Machine-learning estimates for materials that may not exist.

When amorphous Ga11Ge8Te55S26 is calculated with ML-r²SCAN+D3 (remark: a learned potential made the glass), the ΔE_form is -0.15 eV per atom.
When an amorphous SiO₂–HfO₂ dielectric stack incorporating a layer of Na–Yb–O with cation fractions of 50% Na and 50% Yb is calculated with ML-r2SCAN meta-GGA (remark: a learned potential made the glass; this method failed a lab check; the HfO2 is largely crystalline), the gate threshold voltage shift is -1.032 V.
When Hf1 In2 O6 Zn1 (Ibca, #73) is calculated with ML-r2SCAN meta-GGA, the optical dielectric constant calculated with r2SCAN is 4.31.
We ran ML-r2SCAN meta-GGA on Cr4 O8 Sn1 (F4̄3m, #216) (temp. 300 K) and found that its κ_lat without phonon-isotope scattering is 33 W m-1 K-1.